Calculated results with some random noise added

Formula, Symmetry, Case, Theory, Remark, Result
monoclinic HfO2, P21/c, one Ti atom in place of a host Hf atom immediately neighbouring In at a site normally held by Hf, approximate HSE06, -, defect-pair binding energy for In_Hf(-1) + Ti_Hf(-2) → In_Hf–Ti_Hf(-3) 0.04 eV
"Hf0.5Zr0.5O2 in hafnia's polar orthorhombic form, with Hf and Zr in alternate (001) planes", -, N on O's site next to N on O's site, approximate HSE06, N_O–N_O(+4) may not be converged, association energy for N_O(+2) + N_O(+2) → N_O–N_O(+4) 3.23 eV
3C-SiC, -, O on the C site beside B in place of one C atom, approximate HSE06, -, binding energy in the neutral charge state 1.85 eV
alpha-Al2O3, -, Mg-on-Al substitution paired with one La atom in place of a host Al atom at nearest-neighbour distance, approximate HSE06, -, binding energy (positive if they attract) (between neutral defects) 1.28 eV
wurtzite GaN, -, nearest-neighbor pair of Sc substituting for Ga and B in place of one Ga atom, approximate HSE06, -, binding energy (positive if they attract) (B_Ga(+1) + Sc_Ga(0) → B_Ga–Sc_Ga(+1)) 0.68 eV